A fitted model's guesses (not calculations).

[ML-r2SCAN] LiSr7Ir16O48 [Cm]: shear modulus G = 38 GPa
[ML-r2SCAN+U] Ba2 Fe1 Ga1 O5 [Cmc2_1]: CBM effective mass = 18 m_e